Neural-network predictions for materials that may not exist

compound	space group	functional	result
Y5Cu8Se11	R3m	ML-r²SCAN+rVV10	bulk modulus 72 GPa
Mn$_{3}$Ni$_{2}$MoF$_{18}$	No. 2	ML-r²SCAN+U and HSE06	static permittivity 6.00